Estimates, from a fitted model

# ML-estimated formation enthalpy [eV per atom]; ML-estimated thermal conductivity k [W/(m K)]; ML-estimated mean atomic volume [Å³]; ML-estimated Young's modulus E [GPa]; ML-estimated bulk modulus B [GPa]
EuSn | -0.81 8 31 61 39.1
Hf5Cr3 | -0.06 5.7 18.3 120 115
Sc5Al3 | -0.48 7.0 21 116 78
LaB<sub>4</sub>BrO<sub>8</sub> | -2.73 3.2 13.3 95 70
EuMoO4 | -2.76 3.9 13.9 106 89
CeTi2S6 (C2/m) | -1.66 1.6 21 66 52
Bi5Si3 | 0.06 10 29 36.1 35.2
NaCaN | -0.53 4.7 16.9 89 66
In<sub>2</sub>Ti (Immm) | -0.23 18 21 117 82
TaF2 | -2.29 5.0 13.0 97 110
Rb₂PtCl₄ (rubidium tetrachloroplatinate) | -1.58 0.9 32 18.2 13.4
AgSiON | -1.31 3.6 12.9 123 100
GeCl2 | -0.91 1.6 26 22.8 19.2
Li<sub>7</sub>In<sub>2</sub> | -0.23 35 18.6 28.9 23.5
Sr<sub>2</sub>Sb<sub>2</sub>PdWO<sub>10</sub> | -2.16 1.5 14.0 114 94
FePt<sub>2</sub> | -0.22 56 14.3 231 241
K₅SmPd₂F₁₆ | -2.67 1.1 15.6 38.6 29.7
Sm<sub>5</sub>Ir<sub>4</sub> | -0.69 7.4 23 82 99
K<sub>2</sub>HfCdI<sub>2</sub>O<sub>11</sub> | -1.43 1.3 15.2 70 54
MnPtBi3 | -0.20 6.5 26 35.2 50.0
Ni₂MnCe | -0.32 12 16.1 81 95
EuCl<sub>1.4</sub>Br<sub>0.6</sub> | -2.69 1.1 26 44.9 38.7
SrSiF<sub>6</sub> | -3.81 2.7 12.1 67 52
Ti<sub>2</sub>Co<sub>3</sub>Si | -0.59 15 12.5 275 202
AuZn<sub>2</sub> | -0.21 100 15.8 79 108
Cu<sub>3</sub>Bi | 0.06 40 15.8 88 91
CsSeO<sub>3</sub> | -1.38 1.0 20 25.5 17.5
LaAl<sub>0.32</sub>Ni<sub>4.68</sub> | -0.29 23 14.5 159 137
GdCo<sub>3</sub> | -0.20 12 15.0 115 115
NbN0.245Tb0.735 | -0.43 9 20 106 108
Mn3Zn4PHO13 | -1.94 2.2 10.6 140 128
TiSnS<sub>4</sub> | -0.96 2.1 21 59 39.1